Estimates from a network trained on simulations for possibly hypothetical materials:

When a (001)-oriented Mg3In3O8 surface in P21/c, no. 14 is calculated with ML-r2SCAN, the E_vac − E_VBM is 6.1 eV.